| formula | space group | theory | remark | predicted band gap [eV] |
|---|---|---|---|---|
| LiGeCuS2 | P3m1 | ML-hybrid DFT (HSE06) | - | 1.44 |
| ErSCl | No. 59 | ML-hybrid DFT (HSE06) | 4f levels left out | 3.86 |
| NaCaCoF6 | No. 15 | ML-hybrid DFT (HSE06) | - | 4.13 |
| Ni2HfGeO6 | P21/c | ML-hybrid DFT (HSE06) | - | 4.87 |